Surrogate-model predictions

surrogate r²SCAN+rVV10 predicts that TiAl3(101) [I4/mmm]/K2Se3(110) [Cmc21] (remark: this method failed a lab check: work of separation) has a work of separation per unit area of 1.81 J/m^2.
surrogate r²SCAN+rVV10 predicts that YbIn(110) [Pm-3m]/Cu2HgSiTe4(110) [I-42m] (remark: this method failed a lab check: work of separation) has a work of separation per unit area of 1.76 J/m^2.
surrogate r²SCAN+rVV10 predicts that the Ba(110)/VC(001) interface (remark: this method has passed no lab check, and failed one on pairs that react) has an interface separation energy of 1.61 J/m^2.
surrogate r²SCAN+rVV10 gives Fd-3m Bi2Ir2O7(110) on R-3m RbHoO2(10-14) (remark: this method failed a lab check: work of separation) a work of separation per unit area of 1.39 J/m^2.
surrogate r²SCAN+rVV10 predicts that IrO2(100) [P42/mnm]/InGaSb2(100) [P-4m2] [zincblende (110)] (remark: this method failed a lab check: work of separation) has a work of separation per unit area of 2.09 J/m^2.
surrogate r²SCAN+rVV10 gives Al(111) [Fm-3m]/InBi(102) [P4/nmm] a work of separation per unit area of 0.74 J/m^2.
surrogate r²SCAN+rVV10 predicts that Fm-3m Rh(111) on P-3m1 Ba3MgNb2O9(01-11) (remark: this method failed a lab check: work of separation) has a work of separation per unit area of 1.59 J/m^2.
surrogate r²SCAN+rVV10 predicts that the Ag(001)/La2SiO5(−101) interface (remark: this method failed a lab check: a work of adhesion's change between two substrates) has an interface separation energy of 0.71 J/m^2.
surrogate r²SCAN+rVV10 gives BaMoO3(100) [Pm-3m]/Ca(100) [Fm-3m] a work of separation per unit area of 2.81 J/m^2.
surrogate r²SCAN+rVV10 predicts that P21/c MoO2(100) on R-3c Ti2O3(01-12) has a work of separation per unit area of 3.46 J/m^2.
surrogate r²SCAN+rVV10 predicts that LaTe(100) [Fm-3m]/Li2CN2(101) [I4/mmm] (remark: this method failed a lab check: work of separation) has a work of separation per unit area of 0.6 J/m^2.
surrogate r²SCAN+rVV10 predicts that Pm-3m MgPd(111) on Pnnm NiSb2(010) has a work of separation per unit area of 2.14 J/m^2.
surrogate r²SCAN+rVV10 gives NaCl(100) [Fm-3m]/In2S3(001) [I41/amd] a work of separation per unit area of 0.46 J/m^2.
surrogate r²SCAN+rVV10 predicts that Fm-3m TiN(100) on P-3m1 Pr2O2S(0001) (remark: this method failed a lab check: work of separation) has a work of separation per unit area of 0.96 J/m^2.
surrogate r²SCAN+rVV10 gives Ba2ZrO4(001) [I4/mmm]/Ba4Sb2O(001) [I4/mmm] a work of separation per unit area of 0.57 J/m^2.
surrogate r²SCAN+rVV10 predicts that Hf2Te(100) [C2/m]/BiI3(0001) [R-3] (remark: this method failed a lab check: work of separation) has a work of separation per unit area of 0.74 J/m^2.
surrogate r²SCAN+rVV10 gives P-31m SrSb2O6(10-12) on F-43m ZnS(110) a work of separation per unit area of 0.85 J/m^2.
surrogate r²SCAN+rVV10 predicts that ZrC(100) [Fm-3m]/Zr9S2(001) [I41/amd] has a work of separation per unit area of 2.76 J/m^2.
surrogate r²SCAN+rVV10 predicts that TiIr3(100) [Pm-3m]/La2O2S(01-11) [P-3m1] (remark: this method failed a lab check: work of separation) has a work of separation per unit area of 1.86 J/m^2.
surrogate r²SCAN+rVV10 predicts that ZnSe(110) [F-43m]/K2O(111) [Fm-3m] has a work of separation per unit area of 0.24 J/m^2.
surrogate r²SCAN+rVV10 predicts that Lu2Sn2O7(110) [Fd-3m]/Y3TaO7(100) [C2221] has a work of separation per unit area of 1.44 J/m^2.
surrogate r²SCAN+rVV10 predicts that C2/m Ni3Sn4(001) on P-3m1 CaCd2As2(0001) (remark: this method failed a lab check: work of separation) has a work of separation per unit area of 1 J/m^2.
surrogate r²SCAN+rVV10 predicts that the Al3Sc(111)/Ni2B(101) interface (remark: this method has passed no lab check, and failed one on pairs that react) has an interface separation energy of 3.78 J/m^2.
surrogate r²SCAN+rVV10 predicts that SrNbO3(010) [Pnma]/Pd4S(001) [P-421c] has a work of separation per unit area of 2.43 J/m^2.